{"formula": "Ra4Hf3TiO12", "sg": "I4mm", "case": "Ra migration by the vacancy mechanism, charge: 2, path: the easiest", "xc": "ML-HSE06 on a learned potential's paths", "migration energy [eV]": 4.2}
{"formula": "NiFe2P2O8", "sg": "P21/c, #14", "case": "migration of the Fe vacancy, ion charge: 1, path: the easiest", "xc": "ML-r²SCAN+U on a learned potential's paths", "migration energy [eV]": 1.3}
{"formula": "Al2PdRh", "sg": "Pmma, #51", "case": "migration of the Rh vacancy, path: the easiest", "xc": "ML-r²SCAN on a learned potential's paths", "migration energy [eV]": 2.2}
{"formula": "PbSr2O4", "sg": "Pbam, #55", "case": "migration of the O vacancy, ion charge: -2, path: the easiest", "xc": "ML-r²SCAN on a learned potential's paths", "migration energy [eV]": 0.7}
{"formula": "CTi3Pd4", "sg": "Pm-3m, #221", "case": "migration of the Pd vacancy, path: the easiest", "xc": "ML-r²SCAN on a learned potential's paths", "migration energy [eV]": 0.9}
{"formula": "Tc2Rb5O6", "sg": "C2/c, #15", "case": "Rb diffusing interstitially, ion charge: 1, path: the easiest", "xc": "ML-r²SCAN on a learned potential's paths", "migration energy [eV]": 0.4}
{"formula": "SrO", "sg": "Fm-3m, #225", "case": "migration of the O vacancy, ion charge: -2, path: the easiest", "xc": "ML-HSE06 on a learned potential's paths", "migration energy [eV]": 1.6}
{"formula": "NbFe3", "sg": "Fm-3m, #225", "case": "migration of the Fe vacancy, path: the easiest", "xc": "ML-r²SCAN on a learned potential's paths", "migration energy [eV]": 0.8}
{"formula": "VHg2O3", "sg": "P-1, #2", "case": "O diffusing interstitially, ion charge: -2, path: the easiest", "xc": "ML-r²SCAN on a learned potential's paths", "migration energy [eV]": 0.6}
{"formula": "Rh5MnBa2Se8S3", "sg": "P21, #4", "case": "Rh diffusing interstitially, ion charge: 2, path: the easiest", "xc": "ML-r²SCAN on a learned potential's paths", "migration energy [eV]": 0.8}
{"formula": "AsSbSe3", "sg": "P2/m, #10", "case": "migration of the As vacancy, ion charge: 3, path: the easiest", "xc": "ML-r²SCAN+rVV10 on a learned potential's paths", "migration energy [eV]": 1.1}
{"formula": "Ba5B3O9F", "sg": "P3, #143", "case": "migration of the Ba vacancy, ion charge: 2, path: the easiest", "xc": "ML-HSE06 on a learned potential's paths", "migration energy [eV]": 0.9}